Calculated results with some random noise added

According to approximate DFT-HSE06, Si-site vanadium next to Si-site Be in 4H-silicon carbide has a complex binding energy (positive = bound) for (Be$_{\mathrm{Si}}$–vanadium$_{\mathrm{Si}}$)′′ from Be$_{\mathrm{Si}}$′′ + vanadium$_{\mathrm{Si}}^{×}$ of 0.45 eV.

According to approximate HSE06, interstitial H next to interstitial H in HfO2 (Pca21) has a charge-conserving binding energy for H_i(-1) + H_i(-1) → H_i–H_i(-2) of 0.16 eV.